Machine-learning estimates for materials that may not exist (not simulated directly):

According to ML-r²SCAN with HSE06 band edges, the point defect W_Nb in NbAlO4 in C2/m (optimal growth conditions for forming the defect) (remark: further charges may be stable) has a formation energy with Fermi level in mid gap of -1.1 eV.

According to ML-r²SCAN+rVV10 with HSE06 band edges, P63/mmc Pt2B(10-10) on R-3m RbLaO2(10-14) (remark: this method failed a lab check) has an electron barrier of 2.4 eV.

At the ML-DFT-r2SCAN level, amorphous SiO2/HfO2 with an oxide layer of 50% Pr and 50% Mo (remark: a learned potential made the glass; this method failed a lab check; the HfO2 is largely crystalline) shows a threshold shift of -0.41 V.

At the ML-DFT-r2SCAN level, La-doped Ir at 550 K shows a free energy of segregation to grain boundaries of -2.2 eV.

At the ML model of a dielectric-dependent hybrid + SOC level, Ba0.5Sr0.5HfO3/Ba0.5Pb0.5HfO3 on AgTaO3(001) (remark: this method failed a lab check) shows an electron barrier from the first layer into the second of -1.1 eV.

According to ML-r²SCAN with HSE06 band edges, B vacancy in SrCaB2O5 in P21/c (in the growth that favours it most) (remark: further charges may be stable) has a formation energy with Fermi level in mid gap of 2.7 eV.

At the ML-r²SCAN+rVV10 level, Nb3O in Pm-3n shows a bulk modulus of 227 GPa.

At the ML-r²SCAN+U level, ZnCr6O16 in P2/m (remark: without LO-TO splitting) shows a highest zone-center phonon frequency of 1076 cm-1.